Machine-learning estimates, not calculations

We ran surrogate hybrid DFT (HSE06) on C on O's site next to interstitial vanadium (V, which isn't a vacancy) in monoclinic HfO2 (space group P21/c) and found that its E_bind (C_O^•••• + vanadium_i^••• -> (C_O-vanadium_i)^•••••••, isolated defects minus complex) is -1.84 eV.